## Ti3VSi2Sn3 (P-42m, tetragonal)
ML-DFT-r2SCAN results
plasmonic FOM (−Re ε/Im ε) at 633 nm: 0.00

## Zr2Sc11Ga4Co3Cu2 (P4mm, tetragonal)
ML-DFT-r2SCAN results
plasmonic FOM (−Re ε/Im ε) at 633 nm: 0.01

## TaV4Mo5 (Fd-3m, cubic)
ML-DFT-r2SCAN results
plasmonic FOM (−Re ε/Im ε) at 633 nm: 0.05

## ZnZr4S8 (R-3)
ML-DFT-r2SCAN results
plasmonic FOM (−Re ε/Im ε) at 633 nm: 0.00

## Zr3Ti8Mn3WN7 (R3m, rhombohedral)
ML-DFT-r2SCAN results
plasmonic FOM (−Re ε/Im ε) at 633 nm: 0.03

## RhZrTe4 (Pmn21, orthorhombic)
ML-r²SCAN+rVV10 results
plasmonic FOM (−Re ε/Im ε) at 633 nm: 0.00

## Ti7VTe8 (Fm-3m)
ML-DFT-r2SCAN results
plasmonic FOM (−Re ε/Im ε) at 633 nm: 0.03

## Hf7Mg7Nb2Ag4Au2 (Pm)
ML-DFT-r2SCAN results
plasmonic FOM (−Re ε/Im ε) at 633 nm: 0.22

## ZnAu2Sn2 (C2/c, monoclinic)
ML-DFT-r2SCAN results
plasmonic FOM (−Re ε/Im ε) at 633 nm: 0.86

## Ca4PdPt3 (P4/mmm, tetragonal)
ML-DFT-r2SCAN results
plasmonic FOM (−Re ε/Im ε) at 633 nm: 1.23

## Ca2NiSn (Amm2, orthorhombic)
ML-DFT-r2SCAN results
plasmonic FOM (−Re ε/Im ε) at 633 nm: 0.25

## SrMgF5 (Cmcm, orthorhombic)
ML-DFT-r2SCAN results
plasmonic FOM (−Re ε/Im ε) at 633 nm: 0.25

## CoRu4Al (P4/mmm)
ML-DFT-r2SCAN results
plasmonic FOM (−Re ε/Im ε) at 633 nm: 0.24

## Ru3Ir5 (Cmmm, orthorhombic)
ML-DFT-r2SCAN results
plasmonic FOM (−Re ε/Im ε) at 633 nm: 0.51

## ordered Ba0.5Ca0.5RhIn2 (Amm2, orthorhombic)
ML-DFT-r2SCAN results
plasmonic FOM (−Re ε/Im ε) at 633 nm: 0.24

## Sr9Sc3Al2Zn (R3m, rhombohedral)
ML-DFT-r2SCAN results
plasmonic FOM (−Re ε/Im ε) at 633 nm: 0.44

## MoNi4P (C2/m)
ML-DFT-r2SCAN results
plasmonic FOM (−Re ε/Im ε) at 633 nm: 0.07

## Y2MgCu2Ag2Al (P-4m2)
ML-DFT-r2SCAN results
plasmonic FOM (−Re ε/Im ε) at 633 nm: 0.78

## YNb2Zn2CdRh (P6/mmm)
ML-DFT-r2SCAN results
plasmonic FOM (−Re ε/Im ε) at 633 nm: 0.16

## Zn4Ni10Sn3Au3 (Pnma)
ML-DFT-r2SCAN results
plasmonic FOM (−Re ε/Im ε) at 633 nm: 0.44

## Fe7Co10P8 (Ibam, orthorhombic)
ML-DFT-r2SCAN results
plasmonic FOM (−Re ε/Im ε) at 633 nm: 0.01

## Y12Al7In6Ni14 (R-3m, rhombohedral)
ML-DFT-r2SCAN results
plasmonic FOM (−Re ε/Im ε) at 633 nm: 0.09

## Ag2In8Sn (P-1, triclinic)
ML-DFT-r2SCAN results
plasmonic FOM (−Re ε/Im ε) at 633 nm: 1.47

## La8Zn12Ga12Ag3PdPt4 (P-4m2, tetragonal)
ML-DFT-r2SCAN results
plasmonic FOM (−Re ε/Im ε) at 633 nm: 0.29

## La10Mn3Co6Rh5 (I4/mcm, tetragonal)
ML-DFT-r2SCAN results
plasmonic FOM (−Re ε/Im ε) at 633 nm: 0.07

## Au2RhIn (P4/mmm, tetragonal)
ML-DFT-r2SCAN results
plasmonic FOM (−Re ε/Im ε) at 633 nm: 0.07

## Hf5Al15Ga3Se6 (P21/m)
ML-DFT-r2SCAN results
plasmonic FOM (−Re ε/Im ε) at 633 nm: 0.00

## Mg6AgSb (P4/mmm)
ML-DFT-r2SCAN results
plasmonic FOM (−Re ε/Im ε) at 633 nm: 0.81

## Ba10Ag4Au (R-3m, rhombohedral)
ML-DFT-r2SCAN results
plasmonic FOM (−Re ε/Im ε) at 633 nm: 0.94

## ordered Hf1.5Ti2.5NbN5 (P2/m, monoclinic)
ML-DFT-r2SCAN results
plasmonic FOM (−Re ε/Im ε) at 633 nm: 3.12

## Cr3Ni3Mo5Au (Cc)
ML-DFT-r2SCAN results
plasmonic FOM (−Re ε/Im ε) at 633 nm: 0.04

## Ti4V8Ga9Pd3 (P-4m2, tetragonal)
ML-DFT-r2SCAN results
plasmonic FOM (−Re ε/Im ε) at 633 nm: 0.03